Machine-learning estimates for possibly hypothetical materials (not first-principles results)

Formula	Space group	Case	Method	Remark	Result
C1 Ca2	Fm$\bar{3}$m	substitutional lanthanum on the calcium site	ML-HSE06	further charges may be stable	transition level above valence band (+1/0) 1.22 eV
Cu(111) on Si2N2O(110) (sinoite structure)	-	-	ML-r²SCAN+rVV10	this method failed a lab check	work of separation 1.63 J/m²
Ge4 Hf5 Si8 V15	C2/m	-	ML-r²SCAN	-	plasma frequency 1.95 eV
amorphous Al$_{0.51}$In$_{0.39}$Ga$_{0.07}$Ti$_{0.03}$O$_{1.51}$	-	-	ML-r²SCAN+rVV10	a learned potential made the glass	density 4.90 g/cm³
H1 N1 S7	P2$_{1}$	-	ML-HSE06	-	estimated band gap 2.90 eV
TlYGeSe3	P21/m	Se vacancy	ML-DD-RSH-CAM	further charges may be stable	transition level above valence band (+1/0) 0.69 eV
Ga4 Sn1	R$\bar{3}$m	-	ML-r²SCAN	-	shear modulus 11.9 GPa
amorphous In$_{0.59}$Te$_{0.41}$O$_{1.71}$	-	-	ML-r²SCAN+rVV10	a learned potential made the glass	density 6.23 g/cm³
As1 Ba2 Bi1 O6	Cmc2$_{1}$	-	ML-r²SCAN+rVV10, without spin-orbit coupling, averaged at 300 K, over all directions	-	mean hole mass 4.0 mₑ
Rb2PtS	Cmcm	-	ML-HSE06	-	estimated band gap 1.12 eV
amorphous silicon tantalum oxynitride (Ta/(Si+Ta) = 0.26, N/(N+O) = 0.47)	-	-	ML-r²SCAN with HSE06's shift	a learned potential made the glass; this method failed a lab check	estimated Tauc gap 3.64 eV
orthorhombic Ru$_{2}$Si(001) contact to tetragonal PbTiO$_{3}$(100)	-	-	ML-r²SCAN+rVV10 with HSE06 band edges	this method failed a lab check	electron barrier 0.61 eV